Estimates from a network trained on simulations for materials that may not exist

GaP0.375Sb0.625/AlAs0.125P0.875 on InAs0.875P0.125(110); ML-HSE06+SOC (remark: this method failed a lab check); valence band lineup (GaP0.375Sb0.625 measured from AlAs0.125P0.875) 0.9 eV
Ga4Y3Sr3Si4 (P3), (0001) facet; ML-RPBE; E_ads(H) from RPBE -0.5 eV
GaMg2AgSe4 (I-42m); ML-G0W0 with spin-orbit coupling; estimated band gap 2.9 eV
monolayer WSe2 on TiS2; ML-r²SCAN+rVV10; unrelaxed interfacial cleavage energy 0.3 J m⁻²
Os4SnO12 (Im-3m); ML-DFT (r2SCAN); bulk modulus 238 GPa
HfO2 with a crystalline HfTa overlayer, interfacial oxygen 4.5 nm⁻²; ML-DFT (r2SCAN) (remark: a learned potential made the glass); work of separation with slabs frozen at the interface geometry 3.3 J m⁻²
Ra3In2O9 (R-3c); ML-DFT (r2SCAN); bulk modulus 83 GPa
La2Fe6C (P1); ML-DFT (r2SCAN); G-modulus 36 GPa
Si5Ni6Pt14Rh5 (Cmmm); ML-DFT (r2SCAN); estimated band gap 0.0 eV
AgZn3 (R32); ML-DFT (PBEsol); electron-phonon resistivity at 300 K 6 μΩ·cm
Sr16Ge8Rh5Au15 (P4/n); ML-DFT (r2SCAN); formation energy per atom -0.8 eV atom⁻¹
W2Al2Ca3O12 (Pm); ML-r²SCAN+U; electron effective mass 2.1 m_0
ScMgKCl6 (P-31c); ML-r²SCAN+rVV10; estimated band gap 4.5 eV
non-crystalline Si0.7Al0.17Y0.13O1.85; ML-r²SCAN+rVV10 (remark: a learned potential made the glass); volumetric mass density 2.7 g/cm^3
Sc4Ga3Sn (Pmm2); ML-DFT (r2SCAN); G-modulus 50 GPa
CaSi2O5 (C2/c), (11-1) surface, from the bulk band edges; ML-DFT (r2SCAN); ionization potential (IP) 6.9 eV